Please note that all values here are machine-learned estimates of the indicated method's results, not actual calculations or measurements. Some random noise has been added.

According to ML-r2SCAN+rVV10, the work of adhesion (energy per area to part the interface into relaxed surfaces, leaving the impurity where the energy is lower) for Rh(111) on O-ended PtCoO2(0001) (delafossite structure) with 6.3e14 Al atoms per square centimetre where the two meet (remark: this method has passed no lab check, and failed one on pairs that react) equals 4.2 J/m2.
With exchange and correlation described by ML-r2SCAN, the film-substrate work of separation (including relaxation, with the impurity remaining on the surface where it is more stable) for an overlayer of Cu(111) on TaN-ended TaN(11-21) (ε-TaN structure) with Cl at a coverage of 3/4 ML at the buried interface (remark: not checked against measurements) is 1.5 J/m².
Note that the ML-r2SCAN+rVV10 relaxed separation work (lower of the values for leaving the impurity on the film or on the substrate) for Cr(110) on Si2N2O(110) (sinoite structure) with an amount of S equivalent to 0.42 ML where the two meet (remark: this method failed its lab check) is 0.5 J/m².
Note on a film of Cu3Au(111) on C49-type TiSi2(111) with B at an areal density of 13.1 nm^-2 at the interface (remark: not checked against measurements): interfacial work of separation (both surfaces relaxed, impurity retained by the one that binds it more strongly) with ML-r2SCAN is about 1.7 J/m².
Evaluating the work of separation for the Rh(001)/ScPO4(100) (zircon structure) boundary decorated with Cl at a coverage of 3/4 ML (remark: not checked against measurements) with ML-r2SCAN gives about 0.1 J/m2.
Result for Ta(110) deposited over 3.1 atoms/nm² of O on wurtzite-type AlN(11-20) (remark: not checked against measurements), ML-r2SCAN level, impurity-modified work of separation: 1.9 J/m².
Next is an interface holding C at 1 monolayer coverage between Al(001) and MoSi2(001) (molybdenum disilicide structure) (remark: not checked against measurements), where ML-r2SCAN puts the work of adhesion (energy per area to part the interface into relaxed surfaces, leaving the impurity where the energy is lower) at about 1.1 J/m2.
The ML-r2SCAN+rVV10 data give the relaxed separation energy per unit area for the Pd(111)/C-ended tungsten carbide-type WC(0001) interface after the addition of 1.3e15 atoms/cm² of C (remark: this method has passed no lab check, and failed one on pairs that react) as 3.2 J/m².
Evaluating the separation energy per unit area (after relaxation, impurity kept on the side that minimizes the energy) for the Ag(001)-on-ZrO2(-111) (baddeleyite structure) interface carrying 5.6 Mg atoms per square nanometre (remark: not checked against measurements) with ML-r2SCAN gives 0.9 J/m².
Within the ML-r2SCAN approximation, the film-substrate work of separation (including relaxation, with the impurity remaining on the surface where it is more stable) for the Co(0001)/N-ended δ-MoN-type MoN(11-20) interface with O at 1/3 monolayer coverage (remark: not checked against measurements) takes the value 0.9 J/m².
This section concerns TiO2-ended cubic perovskite-type SrTiO3(001) covered first with an amount of Cl equivalent to 3/4 ML and then with Na(110) (remark: this method failed a lab check: a work of adhesion's change between two substrates), whose work of separation after relaxation in ML-r2SCAN+rVV10 is 1.69 J/m².
We report the ML-r2SCAN+rVV10 relaxed work of separation for Ru(0001) deposited over a sheet density of 9.9e14 H atoms per cm² on anti-CdI2-type Ta2C(01-12) (remark: this method has passed no lab check, and failed one on pairs that react) as about 3.3 J/m2.
For the separation energy per unit area (after relaxation, impurity kept on the side that minimizes the energy) of the Ir(001)/antifluorite-type Na2O(111) junction incorporating H impurities at 1.2e15 cm⁻² (remark: not checked against measurements), ML-r2SCAN yields about 0.5 J/m².
ML-r2SCAN+rVV10 puts the interfacial work of separation for an overlayer of Ag(111) on VSi2(11-21) (C40 structure) with a sheet density of 1.9e14 Al atoms per cm² at the buried interface (remark: this method has passed no lab check, and failed one on pairs that react) at 2.1 J/m2.
The predicted relaxed interfacial work of separation for Ag(111)/delafossite-type PdCoO2(01-12) with S impurities at 9.3e14 cm⁻² between film and substrate (remark: this method has passed no lab check, and failed one on pairs that react), using ML-r2SCAN+rVV10, is about 1.1 J/m².
Using ML-r2SCAN+rVV10, we find that the work of separation (relaxed, with the impurity staying on whichever surface gives the lower energy) for Au(111) deposited over a sheet density of 6.5e14 O atoms per cm² on Mo-ended CuAl2-type Mo2B(001) (remark: this method has passed no lab check, and failed one on pairs that react) is about 1.2 J/m².
The ML-r2SCAN prediction for the relaxed work of separation (cost per unit area of detaching the film, with the impurity on the more favourable face) of the Mo(110)/CoSi(110) (FeSi structure) stack with C impurities at 9.8e14 cm⁻² between the layers (remark: not checked against measurements) is 2.5 J/m2.
